Machine-learning estimates for known or invented materials (not calculations).

crystal & space group & theory & remark & result \\
\hline
Zr$_5$Zn$_2$Sb & I4/mcm, tetragonal & ML-r2SCAN, quasi-harmonic to first order & - & direction-averaged linear expansion coefficient α$_L$(300 K) computed with the r2SCAN functional 9 ppm/°C \\
a-Hf$_{0.7}$Sc$_{0.27}$Al$_{0.03}$O$_{0.74}$N$_{0.74}$ & - & ML-r2SCAN+rVV10 & a learned potential made the glass & modulus of elasticity 159 GPa \\
amorphous 63Y$_2$O$_3$-31Ta$_2$O$_5$-6Lu$_2$O$_3$ (mol%) & - & ML-DFT (r2SCAN) & a learned potential made the glass & total dielectric constant (electronic + ionic) 19 \\
C$_9$H$_4$N$_2$O$_4$Pb & P2$_1$/c, monoclinic & ML-hybrid DFT (HSE06) & - & ε$_{inf}$ 3.4 \\